Crystal; Space group; Case; Functional; Remark; Result
Cd2Zn2SeS3; C2; (30-1) surface; ML-r2SCAN+rVV10; -; ionization potential 6.2 eV
a-TaZrOx (Ta:Zr = 63:37); -; -; ML-r2SCAN+rVV10; a learned potential made the glass; Young's modulus of elasticity 106 GPa
a-Nb–Sn–Se (30 at.% Nb, 19 at.% Sn and 51 at.% Se); -; -; ML-r2SCAN+rVV10; a learned potential made the glass; ΔEf -0.5 eV atom⁻¹
tetragonal CaGaNbO5; P4122; -; ML-r2SCAN; -; rigidity modulus 60 GPa
In2GaF5; C2/c; Co on Ga's site, in the growth that favours it most; ML-r2SCAN+rVV10 with HSE06 band edges; further charges may be stable; formation energy ΔEf with the Fermi level at the center of the bandgap 0.5 eV
Al0.4375Ga0.5625As/In0.5Al0.1875Ga0.3125P on GaAs(110); -; -; ML-HSE06 + SOC; this method failed a lab check; valence band lineup (Al0.4375Ga0.5625As measured from In0.5Al0.1875Ga0.3125P) 0.3 eV
Eu on H-terminated diamond(001); -; -; ML-r2SCAN; -; interfacial energy per unit area (γ_int) 0.6 J/m²
a-YNbOx (Y:Nb = 54:46); -; -; ML-r2SCAN+rVV10; a learned potential made the glass; dens. 5.1 g/cc
cubic ordered Mg0.125Zn0.875Se; F-43m; Li atom occupying a Zn lattice site (Li_Zn); ML-HSE06; further charges may be stable; acceptor ionization energy (0/-1) 0.1 eV
orthorhombic C8ErNa (021); C222; -; ML-r2SCAN; -; surface formation energy 0.8 J/m²
trigonal Se (10-10) on a tetragonal CdGeAs2 (100) substrate; -; -; ML-r2SCAN+rVV10 with HSE06 band edges; -; valence band lineup (Se measured from CdGeAs2) -0.3 eV
rhombohedral SbSeTe3; R-3; -; ML-HSE06; -; estimated electronic band gap 0.1 eV
trigonal GaO6PrZn3; P32; at 300 K; ML-r2SCAN; -; lattice contribution to thermal conductivity in the isotopically pure limit 4 W/m-K
ZnSe–Al0.8125Ga0.1875As0.375P0.625 heterointerface grown on GaP(001); -; -; ML-HSE06 + SOC; this method failed a lab check; conduction band lineup (Al0.8125Ga0.1875As0.375P0.625 measured from ZnSe) -0.2 eV
HfSe2 monolayer/Cu (111); -; -; ML-r2SCAN+rVV10 with HSE06 band edges; this method failed a lab check; n-SBH 0.2 eV
a-SnInGeSiOx (Sn:In:Ge:Si = 68:15:10:7); -; -; ML-r2SCAN with HSE06's shift; "a learned potential made the glass; this method failed a lab check"; estimated Tauc bandgap Eg 2.4 eV
rhombohedral Al2La4Mg3Ni3; R3m; neutral La vacancy (V_La), La-rich; ML-r2SCAN; -; formation energy 1.9 eV
orthorhombic Al5Pd2Y; Immm; -; ML-r2SCAN; -; formation energy -0.7 eV atom⁻¹
amorphous Fe71Zr18B11; -; -; ML-r2SCAN; "a learned potential made the glass; the modulus is about 15% above a fully relaxed glass's"; Young's modulus of elasticity 127 GPa
Mo-terminated A15-type Mo3Si (001)/Pd (111) interface; -; -; ML-r2SCAN+rVV10; this method failed a lab check; ideal work of separation (W_sep) 4.4 J/m²
orthorhombic Mo2C (010)/hexagonal ZnO (11-20) junction; -; -; ML-r2SCAN+rVV10; this method failed a lab check; separation work 2.9 J/m²
La3MoN5; I4/mcm; -; ML-r2SCAN; -; bulk elastic modulus 128 GPa
K0.5Ag0.5TaO3/SrZr0.25Hf0.75O3 on SrTiO3(001); -; -; an ML model of a dielectric-dependent hybrid + SOC; this method failed a lab check; conduction band lineup (SrZr0.25Hf0.75O3 measured from K0.5Ag0.5TaO3) 2.1 eV
hexagonal Zr; P6/mmm; dilute Nb solute; ML-r2SCAN; -; enthalpy of dissolution of the solute from its elemental form 0.6 eV